ML-HSE06 hybrid DFT gives Ba$_3$NiTa$_2$O$_9$ (P$\bar{3}$m1, trigonal) an electronic part of the relative permittivity (ε$_{el}$) of 4.31.